The numbers that follow are not calculations or measurements: all are machine-learned estimates of what the specified method would give. Some random noise has been added.

With exchange and correlation described by ML-predicted r2SCAN, the interface segregation energy (lowest-energy interface site minus semiconductor bulk site) for an interstitial Al atom where LaPd3 meets SiGe(001) (remark: an idealized interface) is -3.9 eV.
For a system consisting of Sc at an interstitial site placed at the amorphous La0.6Al0.4O1.5-on-Ge(001) interface (remark: an idealized interface; a learned potential made the glass), the ML-predicted r2SCAN interface segregation energy (lowest-energy interface site minus semiconductor bulk site) is -6.53 eV.
In the ML-predicted r2SCAN description of the Al-on-Si substitution located at the Si(110)/Pt7Cu boundary (remark: an idealized interface), the solute segregation energy (energy with the dopant at its preferred interface site less that with it in the semiconductor) is -1.5 eV.
The segregation energy (minimum dopant energy over interface sites minus its energy within the semiconductor) obtained with ML-predicted r2SCAN for the Ti2AlN/Si(110) interface with Fe at an interstitial site (remark: an idealized interface) is about -3.0 eV.
When Se at a site normally held by Ge at the plane of contact between V (bcc) and Ge(110) (remark: an idealized interface) is treated with ML-predicted r2SCAN, the interfacial segregation energy (energy at the preferred interface site, taking the semiconductor interior as zero) is -3.0 eV.
